A fitted model's guesses for known or invented materials (not simulated directly):

We ran ML-DFT-r2SCAN on HTe$_2$Si$_6$ [P$\bar{3}$m1, No. 164] and found that its refractive index is 3.2.
We ran ML-HSE06, on the structure from r²SCAN, of the electrons alone, at long wavelengths on MoAl$_2$O$_5$ [R3c, No. 161] and found that its refractive index is 2.1.
We ran ML-DFT-r2SCAN on Sr3MgO4 [Cmmm] and found that its refractive index is 1.9.
When W$_2$CrAlO$_8$ [P2/c, No. 13] is calculated with ML-r²SCAN+U and HSE06, the refractive index is 2.4.
We ran ML-DFT-HSE06 on LiCaPO$_4$ (lithium calcium phosphate) [P6$_3$, No. 173] and found that its refractive index is 1.61.
We ran ML-r²SCAN and HSE06 on NaBa4Ru3O12 [I4/m] and found that its refractive index is 2.4.
When PdRb$_2$F$_6$ [P$\bar{3}$m1, No. 164] is calculated with ML-DFT-HSE06, the refractive index is 1.54.
We ran ML-DFT-r2SCAN on Nb$_2$Y$_2$Se$_7$O [P312, No. 149] and found that its refractive index is 3.0.
When TaPtPrO$_6$ [P4$_2$nm, No. 102] is calculated with ML-r²SCANh, of the electrons alone, at long wavelengths, the refractive index is 2.3.
We ran ML-DFT-HSE06 on Ag$_3$AsO$_4$ (silver arsenate) [C2/c, No. 15] and found that its refractive index is 2.1.
We ran ML-DFT-HSE06 on ordered Mg$_{0.5}$Zn$_{0.5}$Bi$_2$S$_4$ [P2$_1$2$_1$2$_1$, No. 19] and found that its refractive index is 3.0.
When Sr$_2$Nb$_2$O$_7$ (strontium pyroniobate) [Cmcm, No. 63] is calculated with ML-r²SCANh, of the electrons alone, at long wavelengths, the refractive index is 2.1.
We ran ML-r²SCANh, of the electrons alone, at long wavelengths on W$_2$NiO$_7$ [R$\bar{3}$, No. 148] and found that its refractive index is 2.0.
We ran ML-DFT-HSE06 on SnIn$_4$S$_4$ [Pa$\bar{3}$, No. 205] and found that its refractive index is 2.7.
When UNpCe$_2$Na$_4$Se$_8$ [P$\bar{1}$, No. 2] is calculated with ML-DFT-HSE06, the refractive index is 2.5.
We ran ML-DFT-HSE06 on C12H15Cl3 [P-1] and found that its refractive index is 1.66.
When MnKAs$_2$O$_7$ [C2, No. 5] is calculated with ML-DFT-HSE06, the refractive index is 1.8.
When MgTi4(PO4)6 [R-3] is calculated with ML-r²SCANh, of the electrons alone, at long wavelengths, the refractive index is 1.8.
We ran ML-PBE0, of the electrons alone, at long wavelengths on ZrAgF$_5$ [P$\bar{1}$, No. 2] and found that its refractive index is 1.53.
We ran ML-DFT-HSE06 on Er$_2$O$_2$Se (erbium oxyselenide) [P$\bar{3}$m1, No. 164] and found that its refractive index is 2.2.
We ran ML-r²SCANh, of the electrons alone, at long wavelengths on ordered Cs$_{1.2}$K$_{0.8}$SeO$_4$ [Pnma, No. 62] and found that its refractive index is 1.56.
We ran ML-DFT-r2SCAN on CrZn$_2$MgN$_4$ [Pmn2$_1$, No. 31] and found that its refractive index is 2.8.
When ZrPb$_{15}$O$_{17}$ [Pmm2, No. 25] is calculated with ML-DFT-HSE06, the refractive index is 2.4.
When ScZn$_2$SbPb$_2$I$_4$N$_8$ [P2$_1$, No. 4] is calculated with ML-DFT-HSE06, the refractive index is 2.4.
We ran ML-DFT-HSE06 on MgHgCoF6 [P-31c] and found that its refractive index is 1.55.
When Rb$_4$O$_3$ [P2$_1$/m, No. 11] is calculated with ML-r²SCAN and r²SCAN+rVV10, the refractive index is 1.7.
We ran ML-DFT-HSE06 on In$_6$Sc$_4$As$_4$S$_{15}$ [P1, No. 1] and found that its refractive index is 2.9.
We ran ML-PBE0, of the electrons alone, at long wavelengths on Sr$_2$As$_2$O$_7$ (strontium pyroarsenate) [C2/m, No. 12] and found that its refractive index is 1.62.
We ran ML-PBEsol+U on FeVO$_4$ (iron vanadate) [C2/m, No. 12] and found that its refractive index is 2.6.
When MnS$_2$O$_4$P$_2$F$_{12}$ [Fdd2, No. 43] is calculated with ML-r²SCAN+U and HSE06, the refractive index is 1.40.
When YOF (yttrium oxyfluoride) [P4/nmm, No. 129] is calculated with ML-DFT-r2SCAN, the refractive index is 1.8.
We ran ML-HSEsol, of the electrons alone, at long wavelengths on CuZrO$_3$ (copper zirconate) [P$\bar{1}$, No. 2] and found that its refractive index is 2.2.